Estimates, from a fitted model

For each compound: ML-estimated mean atomic volume [Å³]; ML-estimated formation enthalpy [eV/atom]; ML-estimated Debye temperature [K]; ML-estimated melting point [kelvin]; ML-estimated thermal conductivity k [W/(m K)]
Zr$_3$Cs$_2$OF$_{12}$ 15.65, -3.83, 270, 1063, 1.09
H$_4$BaRe$_3$BrO$_2$ 14.38, -1.00, 220, 1063, 2.25
monoclinic Mn$_3$Cs$_2$P$_2$H$_2$O$_{10}$ (C2/m, monoclinic) 14.09, -2.24, 330, 1166, 1.44
K2CdAu4Se4 26.5, -0.52, 120, 933, 0.59
KRbSe (potassium rubidium selenide) 38.5, -1.32, 170, 1033, 1.52
KCu2H3Se2O10 11.62, -1.06, 340, 772, 2.02
K2SC2 23.5, -0.49, 240, 869, 2.40
monoclinic SiH$_5$C$_3$BrN$_2$ (P2$_1$/c, monoclinic) 13.23, -0.26, 230, 461, 2.41
TbZnFe$_5$O$_{10}$ (terbium zinc iron oxide) 11.14, -2.09, 520, 1676, 4.80
Sr$_2$Te$_2$SiS$_2$ 28.6, -1.51, 210, 1332, 0.86
Sr$_4$Te$_2$In$_2$Se$_5$ 29.6, -1.59, 200, 1340, 0.63
CoH4NO8S2 10.23, -1.21, 390, 636, 1.92
Ba$_2$MgN$_2$ (barium magnesium nitride) 22.3, -0.70, 230, 1223, 1.48
HSrClS 23.0, -1.74, 210, 761, 1.96
Dy$_3$Si$_3$S$_{10}$F 21.4, -1.68, 300, 1382, 1.19
LiCdIn2P3O12 12.32, -2.35, 450, 1530, 2.43